Compound  Space group  Case  Theory  Result
tetragonal MgGa15Ge4  P4/mmm  -  ML-r2SCAN meta-GGA  lowest plasmon energy ħω_pl 14.1 eV
monoclinic Mg2CdSe3  Cc  (101) surface, from the bulk band edges  ML-HSE06 hybrid DFT  EA 3.81 eV